Output of a DFT surrogate for possibly hypothetical materials (not first-principles results).

AgInW2O8 (#164) by ML-r2SCAN + spin-orbit coupling → linear spin-splitting coefficient for holes 0.0000 eV Å
In2GeF6 (#225) by ML-r2SCAN + spin-orbit coupling → linear spin-splitting coefficient for holes 0.0000 eV Å